Estimates, from a fitted model

For each compound: ML-estimated thermal conductivity [W/(m K)]; ML-estimated shear modulus [GPa]
LuRhSb 11.2 51
Ca2.96Fe0.04Al2Si3O12H0.28 (Ia-3d) 6.3 108
KBiSeO 0.89 19.4
Nd3AuO6 2.49 60
KTb(WO4)2 2.85 38.9
Zn0.89Mg0.11Se 5.1 26.4
CoH5C3O5F (Pbca, #61) 1.79 14.2
PrTe6Si2Os2Pb3 0.71 22.1